Estimates, from a fitted model

Each compound, then its ML-estimated bandgap [electronvolts]
TiSr2O2Se2 is 1.17
Cu2SbSe4Tl is 0.81
Mo0.26W0.74S1.5Se0.5 is 1.91
RbGeTaS5 (P-1) is 1.80
Ca3Mn0.54Ru1.46O7 is 0.89
Pb0.11Cd0.89I2 is 2.99
Eu3Sb2S8 (R-3c) is 1.36
Li0.3K0.7Br (Fm-3m) is 7.04
Ge0.1Se0.95Pb0.9S0.05 is 0.27
WVPrO6 is 1.49
Zn0.88Ba0.12In2Se4 (I-42m) is 1.87
CdBaSiS4 is 3.74
Hf0.008Ge0.992SiO4 is 6.76
Mn0.3Zn0.7GeN2 is 2.82
Bi3Na3Ge2Te10 is 0.56
Sc0.9In0.1CuCa0.05O2 is 3.72
In0.8Sb0.2I3 is 2.23
CrNaSiSe4 is 1.35
Cu3NbS3.3Se0.7 (P-43m) is 2.44
NaSn3P3 (Pmc21) is 1.47
Ce8Sb2Te15 is 0.71
Cs2SnBr4.98Cl1.02 is 3.22
CsLaSnS4 is 2.95
Na3Ga0.05In0.95Al2Se6 is 2.87
RhIrLiSe4 is 0.67
ErNaSe2O8 is 4.77
Rb4Au6Se0.75S4.25 is 2.28
CsSrCO3F is 6.36
ScCsS2 (R-3m) is 3.16
AgMgGdTe3 is 1.39
BaSiS is 1.50
In6Sr4RbTe4As7 is 0.89